Compound; Method; Remark; Threshold voltage shift [V]
a-SiO₂/(P,Sc)O_x/a-HfO₂ (P:Sc = 50:50 in the interlayer); ML-DFT-r2SCAN; "a learned potential made the glass; this method failed a lab check; the HfO2 is largely crystalline"; -0.279
amorphous SiO2/HfO2 with an oxide layer of 50% La and 50% Nb, at 10.9×10¹⁴ cations/cm²; ML-DFT-r2SCAN; "a learned potential made the glass; this method failed a lab check; the HfO2 is largely crystalline"; -0.374
amorphous SiO2/HfO2 with an oxide layer of 50% Ga and 50% Ge; ML-DFT-r2SCAN; "a learned potential made the glass; this method failed a lab check; the HfO2 is largely crystalline"; 0.069
a-SiO₂/(Lu,Sc)O_x/a-HfO₂ (Lu:Sc = 75:25 in the interlayer); ML-DFT-r2SCAN; "a learned potential made the glass; this method failed a lab check; the HfO2 is largely crystalline"; -0.216
a-SiO₂/(Ta,Rb)O_x/a-HfO₂ (Ta:Rb = 75:25 in the interlayer); ML-DFT-r2SCAN; "a learned potential made the glass; this method failed a lab check; the HfO2 is largely crystalline"; -0.809
a-SiO₂/(Te,Sr)O_x/a-HfO₂ (Te:Sr = 75:25 in the interlayer); ML-DFT-r2SCAN; "a learned potential made the glass; this method failed a lab check; the HfO2 is largely crystalline"; -0.893
amorphous SiO2/HfO2 with an oxide layer of 75% Nb and 25% Li; ML-DFT-r2SCAN; "a learned potential made the glass; this method failed a lab check; the HfO2 is largely crystalline"; -0.434
amorphous SiO2/HfO2 with an oxide layer of 75% Pb and 25% Ti; ML-DFT-r2SCAN; "a learned potential made the glass; this method failed a lab check; the HfO2 is largely crystalline"; -0.736